Learned estimates of DFT results for possibly hypothetical materials (not first-principles results):

Pbcn AlTaO4(010) on Fm-3m Cu(111) by ML-r2SCAN+rVV10 (remark: this method failed a lab check) => ideal work of separation 1.2 J m⁻²
zircon-type CaCrO$_{4}$(101)/tetragonal InGaSb$_{2}$(100) [zincblende (110)] by ML-r2SCAN+rVV10 (remark: this method failed a lab check) => ideal work of separation 0.4 J m⁻²
rhombohedral KLaTe$_{2}$(01$\bar{1}$2)/B1 MgO(100), fit 2 by ML-r2SCAN+rVV10 (remark: this method failed a lab check) => ideal work of separation 0.3 J m⁻²
monoclinic NbSb$_{2}$(10$\bar{1}$)/β-BiF$_{3}$(101) by ML-r2SCAN+rVV10 (remark: this method failed a lab check) => ideal work of separation 0.4 J m⁻²
tetragonal Hf$_{2}$Si(101)/stannite-type Cu$_{2}$CdGeTe$_{4}$(110) by ML-r2SCAN+rVV10 (remark: this method failed a lab check) => ideal work of separation 2.2 J m⁻²
cubic CdSe(110)/orthorhombic Rb$_{2}$S$_{3}$(010), fit 4 by ML-r2SCAN+rVV10 (remark: this method failed a lab check) => ideal work of separation 0.5 J m⁻²
monoclinic AlGa$_{3}$N$_{4}$(010) [wurtzite (11-20)]/cubic Si(111) by ML-r2SCAN+rVV10 (remark: this method failed a lab check) => ideal work of separation 2.5 J m⁻²
fcc Cu(110)/trigonal CaI$_{2}$(0001) by ML-r2SCAN+rVV10 (remark: this method failed a lab check) => ideal work of separation 0.4 J m⁻²
Pm-3m Ba3SnO(100) on I4mm Pb2ZrTiO6(110) [perovskite (100)] by ML-r2SCAN+rVV10 (remark: this method failed a lab check) => ideal work of separation 1.9 J m⁻²
monoclinic Ta$_{2}$O$_{5}$(100)/cubic SrO(100) by ML-r2SCAN+rVV10 (remark: this method failed a lab check) => ideal work of separation 1.2 J m⁻²
orthorhombic TaNi$_{3}$(100)/cubic PbTiO$_{3}$(110) by ML-r2SCAN+rVV10 (remark: this method failed a lab check) => ideal work of separation 2.3 J m⁻²
tetragonal Nb$_{5}$Se$_{4}$(110)/cubic Si(111) by ML-r2SCAN+rVV10 (remark: this method failed a lab check) => ideal work of separation 1.5 J m⁻²
monoclinic MoO$_{2}$(10$\bar{1}$)/tetragonal CuGaS$_{2}$(110) by ML-r2SCAN+rVV10 (remark: this method failed a lab check) => ideal work of separation 0.7 J m⁻²
cubic HfB$_{12}$(100)/cubic Si(100), fit 2 by ML-r2SCAN+rVV10 (remark: this method failed a lab check) => ideal work of separation 2.8 J m⁻²
rhombohedral Y$_{6}$WO$_{12}$(11$\bar{2}$0)/trigonal ZrS$_{2}$(0001) by ML-r2SCAN+rVV10 (remark: this method failed a lab check) => ideal work of separation 0.5 J m⁻²
Fm-3m Rb2Se(110) on R-3c Al2O3(01-12) by ML-r2SCAN+rVV10 (remark: this method failed a lab check) => ideal work of separation 0.6 J m⁻²